These notes report only estimates from a machine-learned model of what the named methods would give, not calculations or measurements. Some random noise has been added.

In the surrogate HSE06 description of the dopant-decorated vacancy Bi4V in Si (Fd-3m) after capturing the O interstitial, the sequential binding energy (energy with which the preformed neutral cluster holds one further neutral interstitial) is 0.7 eV.
The entry for a complex of the Re-on-Si substitution and a vacancy left by a missing Si atom at nearest-neighbour separation in SiGe (F-43m) records the surrogate HSE06 binding energy (energy released when two neutral defects form a neutral pair) as 0.8 eV.
Note that the surrogate HSE06 interstitial detachment energy (cost of moving the added interstitial far from the cluster, all species neutral) for silicon containing interstitial Mo attached to a complex of one vacancy and three Be on adjoining lattice sites is about 2.4 eV.
As for a cluster of one P and two Se substituted next to a vacancy in germanium, the total binding energy (neutral cluster relative to all its separate neutral parts, positive if bound) with surrogate HSE06 comes out at 6.17 eV.
For a cluster of three Te substituted next to a vacancy in germanium with the N_i defect attached (remark: all defects neutral), we find the surrogate HSE06 interstitial-to-cluster binding energy to be 1.26 eV.
Within surrogate HSE06, the vacancy-dopant cluster binding energy (amount by which the neutral cluster lies below all its isolated neutral parts) for a complex of one vacancy and one S and two Bi on adjoining lattice sites in germanium comes to about 5.6 eV.
The surrogate HSE06 functional places the sequential binding energy (energy with which the preformed neutral cluster holds one further neutral interstitial) for W at an interstitial site added to the vacancy-centred In2V cluster in Ge at 2.39 eV.
The neutral-state binding energy for the 1NN complex of one Ni atom in place of a host Ge atom with substitutional Cu on the Ge site in Ge, according to surrogate HSE06, is 0.1 eV.
The short answer is that the surrogate HSE06 interstitial binding energy (relative to the existing neutral cluster and a distant neutral interstitial, positive if bound) for a vacancy decorated with two Se on adjacent substitutional sites in Si after capturing an interstitial Nb atom is about 2.0 eV.
System: O substituting for Si next to interstitial Au in silicon (remark: all defects neutral); functional: surrogate HSE06; defect-pair binding energy: 2.67 eV.
Surrogate HSE06 predicts the binding energy (cost of moving the two defects far apart, all species neutral) for the C_Ge substitutional defect paired with Co at a site normally held by Si at nearest-neighbour distance in SiGe to be 0.85 eV.
Question: For a vacancy whose nearest neighbours include three Zn in silicon, what is the overall cluster binding energy (all species neutral, positive when more stable than the fully separated parts) in surrogate HSE06? Answer: 5.3 eV.
The value we adopt for the surrogate HSE06 pair binding energy (energy of the isolated neutral defects minus that of the neutral pair) of H on the Si sublattice and As at a site normally held by Ge in adjacent positions in the SiGe, ordered as zinc blende (the real alloy is random) lattice is 1.7 eV.
Within surrogate HSE06, the total cluster binding energy for the dopant-decorated vacancy BiSe2V in silicon (remark: all defects neutral) comes to 7.6 eV.
The table lists the surrogate HSE06 trap binding energy (last interstitial only, all species neutral, positive if trapped) for a single Sb3V defect in Si with Ag at an interstitial site attached as 3.2 eV.
Our surrogate HSE06 estimate of the binding energy (cost of moving the two defects far apart, all species neutral) for the nearest-neighbour pair of Sn occupying one Ge site and a substitutional Ag atom in germanium is -0.08 eV.
